# Learned estimates of DFT results for possibly hypothetical materials

Crystal & Space group & Case & Functional & Remark & Result \\
\hline
interface of In$_{x}$Ga$_{1-x}$As (x = 0.5625) with AlAs$_{1-x}$Sb$_{x}$ (x = 0.5), strained to AlSb (001) & - & - & ML-HSE06+SOC & this method failed a lab check & conduction band offset (AlAs$_{0.5}$Sb$_{0.5}$ relative to In$_{0.5625}$Ga$_{0.4375}$As) 1.0 eV \\
Hf$_{6}$Cr$_{5}$Si$_{7}$ & Pnma & - & ML-PBEsol & - & bulk resistivity at room temperature 155 μΩ·cm \\
Ra$_{2}$SiO$_{3}$(OH)$_{2}$·H$_{2}$O & Pca2$_{1}$ & - & ML-r²SCAN+U+rVV10 & - & electron effective mass 0.4 m₀ \\
KNi$_{4}$Au$_{4}$S$_{6}$ & R3m & - & ML-r²SCAN+rVV10, from the Fermi surface & - & mean free-carrier plasma frequency ω$_{pl}$ 1.4 eV \\
amorphous (ZnO)$_{0.747}$(Ga$_{2}$O$_{3}$)$_{0.099}$(WO$_{3}$)$_{0.154}$ & - & - & ML-r²SCAN+rVV10 & a learned potential made the glass & Young's modulus (Y) 79 GPa \\
Ba2Cu3Zn & Fmmm & (100) surface & ML-r2SCAN & - & work function φ 2.6 eV \\
Cd impurity in HCP Co at T = 550 K & - & - & ML-r2SCAN & - & grain-boundary segregation free energy ΔG$_{seg}$ -0.6 eV \\
NbFeAl & I4mm & - & ML-r2SCAN & - & plasma frequency ω$_{p}$ 3.3 eV \\
VRh5Ga4 & P4/mmm & - & ML-r2SCAN & - & plasma frequency ω$_{p}$ 3.4 eV \\
Ti$_{4}$BN$_{2}$ & R$\bar{3}$m & (0001) surface & ML-r2SCAN & - & work function φ 4.8 eV \\
LaAlTeO$_{6}$ & P$\bar{3}$1c & - & ML-r²SCAN+rVV10 & - & electron effective mass 0.8 m₀ \\
interface of In$_{x}$Ga$_{1-x}$As (x = 0.8125) with In$_{0.1875}$Al$_{0.8125}$As$_{0.5625}$Sb$_{0.4375}$, strained to GaAs (001) & - & - & ML-HSE06+SOC & this method failed a lab check & conduction band offset (In$_{0.1875}$Al$_{0.8125}$As$_{0.5625}$Sb$_{0.4375}$ relative to In$_{0.8125}$Ga$_{0.1875}$As) 0.7 eV \\
Ca2Rh3Si & R-3m & - & ML-r2SCAN & - & plasma frequency ω$_{p}$ 4.3 eV \\
CsY$_{2}$AgS$_{4}$ & Cmcm & - & ML-r²SCAN+rVV10 & - & E$_{form}$ -1.9 eV/atom \\
ML SnSe in contact with AuAl$_{2}$(111) & - & - & ML-r²SCAN+rVV10 & - & unrelaxed work of adhesion 1.2 J/m2 \\
Mg$_{8}$FeGa$_{8}$Sc$_{7}$O$_{32}$ & C2 & - & ML-HSE06 & - & predicted band gap 4.1 eV \\